Output of a DFT surrogate for known or invented materials (not calculations):

[ML-r2SCAN] InWOx glass (In:W = 61:39) (remark: a learned potential made the glass): ε_s = 14
[ML-r2SCAN] amorphous H44N26Zr30 at 2.031 g/cm³ (remark: a learned potential made the glass): ε_s = 16
[ML-r2SCAN] amorphous Zn74Sn20In6 oxide (remark: a learned potential made the glass): ε_s = 14
[ML-r2SCAN] amorphous Si64B29Al7 oxide (remark: a learned potential made the glass): ε_s = 3.8
[ML-r2SCAN] amorphous Hf69Y21Zr6Al4 oxide (remark: a learned potential made the glass): ε_s = 19
[ML-r2SCAN] amorphous Ge oxynitride with 64% N (remark: a learned potential made the glass): ε_s = 10
[ML-r2SCAN] niobium lead boron oxynitride glass (Nb₀.₇₂Pb₀.₂₁B₀.₀₇O₁.₃₃₆N₀.₅₁₉) (remark: a learned potential made the glass): ε_s = 27
[ML-r2SCAN] amorphous Si74B21Al5 oxynitride with 85% N (remark: a learned potential made the glass): ε_s = 8
[ML-r2SCAN] amorphous Si60Mg24Zr16 oxynitride with 48% N (remark: a learned potential made the glass): ε_s = 11
[ML-r2SCAN] Si₀.₅₁Sc₀.₄₃B₀.₀₆O₁.₇₆ glass (remark: a learned potential made the glass): ε_s = 9
[ML-r2SCAN] Si₀.₅₄C₀.₃₈O₀.₀₈ glass (1.844 g/cm3) (remark: a learned potential made the glass): ε_s = 10
[ML-r2SCAN] amorphous Zr57S43 oxide (remark: a learned potential made the glass): ε_s = 12
[ML-r2SCAN] P₀.₈₃Mg₀.₁₇O₂.₂₄ glass (remark: a learned potential made the glass): ε_s = 5.0
[ML-r2SCAN] amorphous W79Mg21 oxide (remark: a learned potential made the glass): ε_s = 10
[ML-r2SCAN] Zr₀.₆₉La₀.₃₁O₁.₈₄ glass (remark: a learned potential made the glass): ε_s = 24
[ML-r2SCAN] Si₀.₆₄Ti₀.₃₆Ox glass (remark: a learned potential made the glass): ε_s = 6.9
[ML-r2SCAN] amorphous Si81Al10P9 oxide (remark: a learned potential made the glass): ε_s = 4.0
[ML-r2SCAN] Al₀.₆₄Ti₀.₃₆O₁.₆₈ glass (remark: a learned potential made the glass): ε_s = 15
[ML-r2SCAN] amorphous La76Zr13Al11 oxide (remark: a learned potential made the glass): ε_s = 25
[ML-r2SCAN] Bi₀.₆₅Al₀.₂₂Ti₀.₁₃O₁.₅₇ glass (remark: a learned potential made the glass): ε_s = 23
[ML-r2SCAN] lutetium lanthanum aluminum oxynitride glass (Lu₀.₆₄La₀.₂Al₀.₁₆O₁.₀₇₂N₀.₂₈₅) (remark: a learned potential made the glass): ε_s = 18
[ML-r2SCAN] hafnium zirconium oxynitride glass (Hf₀.₆₅Zr₀.₃₅O₁.₈₅₄N₀.₀₉₈) (remark: a learned potential made the glass): ε_s = 22
[ML-r2SCAN] Zr₀.₇₈Mg₀.₁₂Hf₀.₁O₁.₈₈ glass (remark: a learned potential made the glass): ε_s = 23
[ML-r2SCAN] amorphous Zr81Ca14Ti5 oxide (remark: a learned potential made the glass): ε_s = 22
[ML-r2SCAN] aluminum silicon oxynitride glass (Al₀.₆₈Si₀.₃₂O₀.₆₆₄N₀.₆₆₄) (remark: a learned potential made the glass): ε_s = 9
[ML-r2SCAN] Se₀.₃₉S₀.₂₂Si₀.₂Ge₀.₁₉ glass (remark: a learned potential made the glass): ε_s = 9
[ML-r2SCAN] amorphous P74Zr15Hf11 oxynitride with 50% N (remark: a learned potential made the glass): ε_s = 10
[ML-r2SCAN] amorphous Ba57Ca43 oxynitride with 6% N (remark: a learned potential made the glass): ε_s = 17
[ML-r2SCAN] silicon lanthanum calcium oxynitride glass (Si₀.₆₆La₀.₁₈Ca₀.₁₆O₀.₆₃₄N₀.₇₄₄) (remark: a learned potential made the glass): ε_s = 12
[ML-r2SCAN] silicon magnesium oxynitride glass (Si₀.₉Mg₀.₁O₁.₄₂₉N₀.₃₁₄) (remark: a learned potential made the glass): ε_s = 5.2
[ML-r2SCAN] silicon aluminum boron oxynitride glass (Si₀.₅₉Al₀.₂₈B₀.₁₃O₀.₇₁₈N₀.₇₁₈) (remark: a learned potential made the glass): ε_s = 7.1
[ML-r2SCAN] amorphous Mg34In32Ga17Sn17 oxide (remark: a learned potential made the glass): ε_s = 14